Estimated by a model fitted to DFT

ML-estimated r2SCAN+rVV10 gives trigonal BaMg2As2(0001) on tetragonal LaCuOS(101) an interfacial work of separation of 1.26 J/m².
ML-estimated r2SCAN+rVV10 gives cubic RuAl(110) on antiperovskite Ti3InN(100) an interfacial work of separation of 4.19 J/m².